Estimated by a model fitted to DFT

α-quartz germanium oxide (space group P3121), C(i) diffusion, -2 charge state; ML-r2SCAN; migration barrier: 1.79 eV
fluorite-type calcium difluoride (space group Fm-3m), As(i) diffusion, -1 charge state; estimated r2SCAN; migration barrier: 0.68 eV
SiC (space group F-43m), H migration by the vacancy mechanism, 3C, on C's site, paired with a vacancy of C, charge +1; ML-estimated r2SCAN; migration barrier: 2.71 eV
ZnTe (space group F-43m), Si migration by the vacancy mechanism, zinc-blende, on Zn's site, paired with a vacancy of Zn, charge 0; estimated HSE06; migration barrier: 1.94 eV
TiN (titanium(III) nitride), Va(Ti)-mediated Ba(Ti) diffusion; ML-r2SCAN; migration barrier: 3.92 eV
zircon-type ZrSiO4 (space group I41/amd), N(i) diffusion, -1 charge state; ML-estimated r2SCAN; migration barrier: 1.31 eV
tetragonal zirconium oxide (space group P42/nmc), Ge(i) diffusion, +4 charge state; ML-predicted r2SCAN; migration barrier: 2.52 eV
cuprite dicopper oxide (space group Pn-3m), Br(i) diffusion, +1 charge state; surrogate HSE06; migration barrier: 0.54 eV
Ge (space group Fd-3m), Ga migration by the interstitial mechanism, diamond-cubic, charge -1; surrogate HSE06; migration barrier: 0.89 eV
GaP (space group F-43m), Ca migration by the interstitial mechanism, zinc-blende, charge +2; surrogate r2SCAN; migration barrier: 1.46 eV
InGaAs2 (space group P-4m2), Ti migration by the interstitial mechanism, ordered zinc-blende, charge 0; ML-r2SCAN; migration barrier: 0.84 eV
BAs (space group F-43m), Lu migration by the interstitial mechanism, zinc-blende, charge +1; surrogate r2SCAN; migration barrier: 2.41 eV
ZnO (zinc monoxide), Au(i) diffusion, +3 charge state; estimated r2SCAN; migration barrier: 1.1 eV
rutile tin(IV) oxide (space group P42/mnm), Ta(i) diffusion, +2 charge state; surrogate HSE06; migration barrier: 1.68 eV
GaSb (space group F-43m), Ti migration by the interstitial mechanism, zinc-blende, charge +4; surrogate r2SCAN; migration barrier: 1.4 eV
orthorhombic nickel monosilicide (space group Pnma), Va(Si)-mediated Zn(Si) diffusion; ML-r2SCAN; migration barrier: 1.72 eV